Estimates, from a fitted model

ML-estimated thermal conductivity [W/(m K)]:
P0.58Sb0.42Ga: 11.8
CuEu2Te3: 1.21
Ca0.2Sr0.8SnO3 (Pnma, no. 62): 2.98
RuN: 49.5
LiY0.8Lu0.2F4: 4.51
LiY0.95Er0.05F4: 5.1
Sn2SeO5: 3.70
Cu3NbS3.94Se0.06: 3.84
Na2CS3: 1.61
Ni12Ba2P7: 10.0
LiY0.16Lu0.84F4: 3.87
Mn2MgSb2 (P-3m1, no. 164): 3.40
Rb3YbP2O8: 2.54
Ca0.92Tb0.08PAu: 1.90
Mn4EuAs12: 2.29
Li6Si2Se7: 1.81